# Estimates from a network trained on simulations for real and hypothetical materials

compound	theory	remark	dens. [g/cc]
glassy Hf0.93Al0.07O1.77N0.13	ML-r2SCAN+rVV10	a learned potential made the glass	9.30